Crystal, Space group, Theory, E_coh [eV per atom]
Be15SnTe16, "I-43m, #217", ML-r2SCAN+rVV10, 3.57
Be8NiRuRh2, P4mm, ML-DFT (r2SCAN), 4.81